Surrogate-model predictions

Within ML-estimated hybrid DFT (HSE06), Be_Sn–Fᵢ in α-stannous oxide (space group P4/nmm) is found to have a complex binding energy (> 0 is attractive) for neutral defects of 0.67 eV.